Neural-network predictions for real and hypothetical materials (not simulated directly)

| Compound | Space group | Case | Theory | Remark | Result |
|---|---|---|---|---|---|
| La2TiZnAs2O2 | Cm | - | ML-DFT-HSE06 | - | estimated bandgap 0.3 eV |
| monoclinic SnGeO<sub>3</sub> | C2/c | - | ML-DFT-r2SCAN | - | rigidity modulus 31 GPa |
| CaSb<sub>2</sub>O<sub>6</sub>(10-11) with an AuZn(110) overlayer, coincidence cell 4 | - | - | ML-r2SCAN+rVV10 with HSE06 band edges | this method failed a lab check | Φ<sub>Bn</sub> 1.0 eV |
| orthorhombic Zr-Ni-Ir compound Zr<sub>2</sub>NiIr | Amm2 | - | ML-DFT-r2SCAN | - | rigidity modulus 43 GPa |
| Al(100)/LaOTe(201) [Cmce] | - | - | ML-r2SCAN+rVV10 | this method failed a lab check | work of separation 1.1 J/m2 |
| orthorhombic bismuth germanide (BiGe) | Pmmn | - | ML-DFT-r2SCAN | - | electron-phonon resistivity at 300 K 27 μΩ-cm |
| triclinic NaPr(SeO<sub>4</sub>)<sub>2</sub> | P-1 | - | ML-DFT-r2SCAN | - | heat of formation -1.6 eV atom⁻¹ |
| monoclinic Cs<sub>2</sub>GeS<sub>3</sub> | C2/m | (11-1) surface | ML-r2SCAN+rVV10 | - | ionisation energy 4.6 eV |